These calculated values have been blurred a little, so none is exact

Compound & Symmetry & Case & Theory & Remark & Result \\
\hline
monoclinic HfO2 & - & Si_Hf substitutional defect with substitutional Lu on the Hf site as its nearest neighbour & approximate HSE06 & the host may rearrange around Lu_Hf–Si_Hf(+1) & energy released by the reaction Lu_Hf(0) + Si_Hf(+1) → Lu_Hf–Si_Hf(+1) 0.48 eV \\
wurtzite GaN & P63mc & Be on Ga's site next to Fe on Ga's site & approximate HSE06 & - & binding energy (positive if they attract) (Be_Ga(0) + Fe_Ga(0) + h⁺ → Be_Ga–Fe_Ga(+1)) 0.19 eV \\
alpha-Al2O3 & - & Ti on the Al site beside C replacing an O atom & approximate HSE06 & - & location of ε(0/-1) above the valence band edge 3.53 eV \\
SiO2 & P3221 & Au migration by the interstitial mechanism, α-quartz, charge +1 & approximate r2SCAN & - & migration energy (along [0 0 1]) 0.12 eV \\
β-Ga2O3 & - & nearest-neighbor pair of a S_O substitution and a nitrogen atom occupying an oxygen site & approximate HSE06 & - & stabilization energy of the pair in N_O(+1) + S_O(0) → N_O–S_O(+1) 1.91 eV \\
Hf0.5Zr0.5O2 in hafnia's polar orthorhombic form, with Hf and Zr in alternate (001) planes & - & Sr on Hf's site next to Ti on Hf's site & approximate HSE06 & the host may rearrange around Sr_Hf–Ti_Hf(+1); a lower state of Sr_Hf–Ti_Hf(+1) may be missing; the host may rearrange around Sr_Hf(+1) & complex binding energy for total charge +1 1.14 eV \\
bixbyite In2O3 & - & Ti_In substitutional defect as a nearest neighbour of Hf at a site normally held by In & approximate HSE06 & - & binding energy, neutral complex from neutral partners -0.73 eV \\
4H-SiC & P63mc & O on the C sublattice immediately neighbouring N substituting for C & approximate HSE06 & - & energy released by the reaction N_C(+1) + O_C(+1) → N_C–O_C(+2) -0.82 eV \\
fluorite-type calcium fluoride & - & interstitial vanadium diffusion, +2 charge state, unpaired electrons: 3 & approximate HSE06 & r2SCAN's barrier changed by -0.35 eV from the smaller supercell to the larger, so it may not be converged in the cell's size & migration energy (Em) for three-dimensional transport 2.4 eV \\
2H-AlN & - & nearest-neighbour pair of a single H interstitial and Ti substituting for Al & approximate HSE06 & - & -1/-2 ionization level above the VBM 5.73 eV \\
diamond cubic Si & - & Te at a Si site next to an O atom at an interstitial site & approximate HSE06 & - & neutral complex dissociation energy -0.01 eV \\
bulk 2H-WS2 & - & V_S vacancy paired with a vacant W site & approximate HSE06 & a lower state of v_S–v_W(-1) may be missing & transition level below conduction band (0/-1) 1.69 eV \\